Output of a DFT surrogate for known or invented materials:

We ran ML-G0W0 with spin-orbit coupling on BaSc2Te2Se2 [F222] and found that its predicted band-gap energy is 1.79 eV.
When Bi$_3$O$_3$(TaO$_4$) [R3m] is calculated with ML-r²SCAN, the static dielectric constant ε$_0$ is 46.1.
When GeTeSe glass (atomic ratio Ge:Te:Se = 25:51:24) is calculated with ML-r²SCAN+rVV10 (remark: a learned potential made the glass), the density is 5.03 g cm⁻³.
We ran ML-r²SCAN on Cs$_2$HgPdF$_6$ [P1] and found that its hole eff. mass is 2.64 mₑ.